HfTi5N5 [No. 12], (001) facet; ML-r²SCAN; work function 3.14 eV
La4Ag3Bi8 [No. 121], (101) facet; ML-r²SCAN; work function 4.05 eV
TaTi12Al3 [Pmmm], (110) surface; ML-r²SCAN; work function 3.68 eV
ScCoIr [No. 115], (112) facet; ML-r²SCAN; work function 4.04 eV
LaCoGe [No. 62], (101) facet; ML-r²SCAN; work function 2.41 eV
Pt2NiSn [No. 1], (111) facet; ML-r²SCAN; work function 4.81 eV
Sc3S4 [No. 227], (211) facet; ML-RPBE; work function 3.80 eV
Y3Ta6Fe2Si6 [Cmmm], (100) surface; ML-PBEsol; work function 4.17 eV